# Estimates from a network trained on simulations for materials that may not exist (not simulated directly)

Calculations on Ti₂Ni₃Bi₃ (No. 2) with ML-r2SCAN+rVV10 yield an estimated E_gap of 0.00 eV.
With ML-DFT-r2SCAN, we obtain for the Br impurity in Cu at T = 700 K a grain boundary segregation free energy of -1.12 eV.
With ML-DFT-r2SCAN, we obtain for Hf₂ZrPd₃As₄ (No. 115) a free-carrier plasma frequency of 2.53 eV.
Calculations on C₁₃H₁₈ClNO₂S (No. 2) with ML-GW (G0W0 from HSE06) yield an estimated E_gap of 6.87 eV.
Calculations on Ru (0001) deposited on ZrO2-terminated cubic perovskite-type BaZrO₃ (001) with ML-r2SCAN+rVV10 with HSE06 band edges yield an electron injection barrier of 1.79 eV.
With ML-DFT-r2SCAN, we obtain for the (210) face of ZrSAs (No. 62) an energy of adsorption of OH (r²SCAN meta-GGA) of -0.77 eV.
With ML-r2SCAN+U, we obtain for the (110) face of Ca₄As₆O₁₉ (No. 197) an E_vac − E_VBM of 7.02 eV.
With ML-r2SCAN+rVV10, we obtain for a Sr₂B₂O₅ (001)/NiTiO₃ (101̄4) junction, coincidence cell 2 (remark: this method failed a lab check) a work of separation W_sep of 1.17 J/m2.
With ML-r2SCAN+rVV10 with HSE06 band edges, we obtain for the Ta₄N₅ (100)/TlBiS₂ (0001) contact, coincidence cell 2 (remark: this method failed a lab check) an electron injection barrier of -0.67 eV.
With ML-r2SCAN+rVV10, we obtain for Tl(0001) on ThO2(110) (fluorite structure) (remark: this method failed a lab check) a work of separation W_sep of 0.66 J/m2.
Calculations on a neutral vacant potassium site in KSr₂Cl₅ (No. 140) (potassium chemical potential at its upper limit) with ML-r2SCAN+rVV10 yield an energy of formation of 6.02 eV.
With ML-DFT-HSE06, we obtain for AgCd₃Cl₈ (No. 12) an estimated E_gap of 1.17 eV.
Calculations on Zr3Sc on amorphous ZrO2 with ML-DFT-r2SCAN (remark: a learned potential made the glass) yield an unrelaxed work of separation of 4.40 J/m2.
Calculations on Rb₂BaPuF₈ (No. 119) with ML-DFT-r2SCAN yield an E_form of -3.73 eV atom⁻¹.
With ML-r2SCAN+rVV10 with HSE06 band edges, we obtain for Fm-3m GeTe(100) on I41/a SrZnF4(001) an E_v(GeTe) - E_v(SrZnF₄) of 5.89 eV.
With ML-DFT-r2SCAN, we obtain for the Si impurity in Ni at T = 700 K a grain boundary segregation free energy of -0.39 eV.
With ML-DFT-r2SCAN, we obtain for CaLaRhCu (No. 38) a free-carrier plasma frequency of 3.56 eV.
Calculations on PbSbSNI (No. 150) with ML-r2SCAN+rVV10 yield an estimated E_gap of 1.40 eV.
Calculations on LaRh₂ (No. 227) with ML-DFT-r2SCAN yield an intrinsic resistivity at 300 K of 27.5 μΩ·cm.
With ML-DFT-r2SCAN, we obtain for Ni4NbMn (C2/m) an E_form of -0.17 eV atom⁻¹.
With ML-r2SCAN+rVV10, we obtain for Si:H glass (79 at.% Si and 21 at.% H, mass density 2.240 g cm⁻³) (remark: a learned potential made the glass) a Young's modulus of 97 GPa.
With ML-r2SCAN with HSE06's shift, we obtain for germanium-arsenic-tellurium glass (13 at.% Ge, 17 at.% As and 70 at.% Te) (remark: a learned potential made the glass; this method failed a lab check) an estimated Tauc gap energy E_T of 0.65 eV.
With an ML model of a learned potential, we obtain for Si₃₄.₅Mg₃O₄₃.₈N₁₈.₈ glass a density of 2.56 g cm⁻³.
Calculations on the (118) face of NbIr₂ (No. 141) with ML-DFT-r2SCAN yield a surface formation energy of 2.74 J/m2.